# A fitted model's guesses for real and hypothetical materials (not calculations)

| Compound | Functional | Remark | Energy of formation per atom [eV per atom] |
|---|---|---|---|
| non-crystalline gallium-germanium-selenium (6 at.% Ga, 17 at.% Ge and 77 at.% Se) | ML-r²SCAN+D3 | a learned potential made the glass | -0.15 |
| non-crystalline La-Al-Ta-O (cation ratio La:Al:Ta = 59:30:11) | ML-r²SCAN | a learned potential made the glass | -3.43 |
| non-crystalline gallium-arsenic-tellurium-sulfur (5 at.% Ga, 49 at.% As, 16 at.% Te and 30 at.% S) | ML-r²SCAN+D3 | a learned potential made the glass | -0.03 |
| amorphous Ga63Ti37 oxynitride with 20% N | ML-r²SCAN | a learned potential made the glass | -2.18 |
| non-crystalline Si-Y-La-O (cation ratio Si:Y:La = 55:38:7) | ML-r²SCAN | a learned potential made the glass | -3.33 |
| non-crystalline Si-Sr-Y-La-O (cation ratio Si:Sr:Y:La = 56:29:8:7) | ML-r²SCAN | a learned potential made the glass | -3.20 |
| glassy Ti₀.₄₄Al₀.₃₂Si₀.₂₄OxNy (N/(N+O) = 0.25) | ML-r²SCAN | a learned potential made the glass | -2.50 |
| non-crystalline Sr22.9Si13.8Al9.2O34.1N20 | ML-r²SCAN | a learned potential made the glass | -2.37 |
| non-crystalline germanium-silicon-sulfur (18 at.% Ge, 24 at.% Si and 58 at.% S) | ML-r²SCAN+D3 | a learned potential made the glass | -0.44 |
| non-crystalline gallium-germanium-tellurium-selenium (10 at.% Ga, 42 at.% Ge, 7 at.% Te and 41 at.% Se) | ML-r²SCAN+D3 | a learned potential made the glass | -0.17 |
| amorphous Al35S34Y31 oxynitride with 16% N | ML-r²SCAN | a learned potential made the glass | -2.80 |
| non-crystalline Si27.9Al6.4Sc3.4O46.1N16.2 | ML-r²SCAN | a learned potential made the glass | -2.45 |
| non-crystalline gallium-silicon-arsenic-tellurium-selenium (11 at.% Ga, 15 at.% Si, 9 at.% As, 28 at.% Te and 37 at.% Se) | ML-r²SCAN+D3 | a learned potential made the glass | -0.22 |
| non-crystalline Si28Ta7O48.1N16.9 | ML-r²SCAN | a learned potential made the glass | -2.33 |
| non-crystalline gallium-arsenic-antimony-sulfur (3 at.% Ga, 26 at.% As, 18 at.% Sb and 53 at.% S) | ML-r²SCAN+D3 | a learned potential made the glass | -0.14 |
| non-crystalline (Al0.61Ga0.39)2O3 | ML-r²SCAN | a learned potential made the glass | -2.77 |